Task: estimate the ML-r²SCAN with HSE06 band edges result for ZnSe(001) contacted by MoAl$_5$ (remark: this method failed a lab check).
Answer: electron Schottky barrier 0.7 eV

Task: estimate the ML-r²SCAN result for a pair of Al_Ga and Ga_Al antisite defects in ordered Ga$_{0.5}$Al$_{0.5}$N [I$\bar{4}$2d] (charge: 0).
Answer: E$_f$ (close antisite pair) 0.1 eV

Task: estimate the ML-r²SCAN+U result for a (110)-oriented surface of magnesium selenide [Fm$\bar{3}$m] (from the bulk band edges).
Answer: ionization potential 5.5 eV

Task: estimate the ML-r²SCAN+rVV10 result for TaN(10$\bar{1}$0) [P$\bar{6}$2m] on top of TmOI(001) [P4/nmm] (remark: this method failed a lab check).
Answer: ideal work of separation (W$_{sep}$) 0.7 J m-2

Task: estimate the ML-r²SCAN+rVV10 result for BL TaPtTe$_4$ (remark: this method failed a lab check).
Answer: work of adhesion (W$_{ad}$) 0.37 J m-2

Task: estimate the ML-r²SCAN+rVV10 result for a (100)-oriented surface of Rb$_2$CuCl$_5$ [I4mm].
Answer: ionization potential 6.6 eV

Task: estimate the ML-HSE06 + spin-orbit coupling result for the In$_x$Ga$_{1-x}$N (x = 0.25)–In$_x$Ga$_{1-x}$N (x = 0.1875) heterointerface on In$_{0.14}$Al$_{0.86}$N(10$\bar{1}$0) (remark: this method failed a lab check).
Answer: ΔE$_c$ (In$_{0.1875}$Ga$_{0.8125}$N relative to In$_{0.25}$Ga$_{0.75}$N) 0.1 eV

Q: What does ML-r²SCAN give for GaAs(110) contacted by NbRh$_3$?
A: The interfacial energy γ is 0.7 J m-2.